Estimates, from a fitted model

Columns: ML-estimated average atomic volume [Å³]; ML-estimated Debye temperature θ_D [K]
Na5Er1.6La2.4Si4O16F | 13.09 464
monoclinic Ag10Cl7Ni2O16Se4 (C2/m, #12) | 16.67 194
K2Na3GaSe4 | 27.5 203
AgErBaTe3 | 31.4 174
Bi2CeNa3 | 30.0 193
Sn2SbS1.74Se0.26I3 | 33.1 146
Fe3KRb2H12 | 12.94 274
Pr5Ni8Cu11 | 15.54 260